{"formula": "NiLa3", "sg": "Cmcm, no. 63", "xc": "ML-r²SCAN+rVV10", "elastic constant (C12) [GPa]": 24}
{"formula": "FeBeBaF7", "sg": "P2_1/c, no. 14", "xc": "ML-r²SCAN+U", "elastic constant (C12) [GPa]": 39}